Estimates for ideal, clean interfaces

When a NiAs(10-11)/hexagonal CdS(10-10) stack is calculated with ML-r2SCAN+rVV10 (remark: this method failed a lab check: work of separation), the work of separation is 1 J/m². We ran ML-r2SCAN+rVV10 on a Cu(111)/Mg2Ge(110) stack (remark: this method failed a lab check: work of separation) and found that its work of separation is 2.2 J/m². We ran ML-r2SCAN+rVV10 on Pnma Sr2Ge(001) on R-3m NaTmS2(10-14) and found that its work of separation is 0.9 J/m². When a ZrTe3(001)/TiS2(0001) stack is calculated with ML-r2SCAN+rVV10 (remark: this method failed a lab check: work of separation), the work of separation is 0.3 J/m². We ran ML-r2SCAN+rVV10 on C2/m NbAs2(001) on C2/m Nb2Se(100) and found that its work of separation is 2.7 J/m². When a HfN(100)/Li3As(0001) stack is calculated with ML-r2SCAN+rVV10 (remark: this method failed a lab check: work of separation), the work of separation is 0.9 J/m². We ran ML-r2SCAN+rVV10 on a ScB2(10-11)/Sb2Te(0001) stack and found that its work of separation is 1.1 J/m². When P-3m1 TiTe2(0001) on P63/mmc NiAs(10-10) is calculated with ML-r2SCAN+rVV10, the work of separation is 0.4 J/m².